Machine-learning estimates, not calculations

According to estimated HSE06, N substituting for C with an interstitial Cl atom as its nearest neighbour in 4H-SiC (space group P63mc) (remark: shallow levels aren't counted) has a transition level above valence band (+2/0) of 1.69 eV.